Values estimated by a neural network

Calculations on Sr8Ti15Ag2Bi3P (space group Cmm2) with ML-DFT-r2SCAN yield a Drude plasma energy ħΩ_p of 1.35 eV.

With ML-r²SCAN+rVV10 with HSE06 band edges, we obtain for Ir(111)/BaO(110) (rock salt structure) a Schottky barrier Φ$_{n}$ of 1.34 eV.

With ML-DFT-r2SCAN, we obtain for Al2SeO6 (space group P-31m) (remark: without LO-TO splitting) a highest-frequency Γ mode without LO–TO splitting of 779 cm-1.

With ML-DFT-r2SCAN, we obtain for the (01-15) surface of Pt2AuPb4 (space group R-3m) a WF of 4.09 eV.